Estimates from a network trained on simulations for known or invented materials (not first-principles results):

[ML-HSE06 hybrid DFT] CaZnHfO4 [Imma]: predicted band gap = 4.61 eV
[ML-r²SCAN+rVV10 with HSE06 band edges] monolayer α-In2Se3 (tetrahedral In down) on Ir(110) (remark: this method failed a lab check): electron barrier = 0.11 eV
[ML-r2SCAN meta-GGA] Ag with Se in solid solution (550 K): free energy of segregation to grain boundaries = -0.33 eV
[ML-r2SCAN meta-GGA] MnNiSi2 [P21], (201) surface: work function = 4.77 eV